Values estimated by a neural network for known or invented materials (not calculations)

Calculations on monolayer ZrS3 supported on V(110) with ML-r²SCAN+rVV10 yield a unrelaxed work of separation of 6.0 J/m². Calculations on Ca2SnO4(101) [Pbam] covered by Ag2BaSnSe4(001) [I222] with ML-r²SCAN+rVV10 with HSE06 band edges yield a valence offset (film less substrate) of 2.9 eV.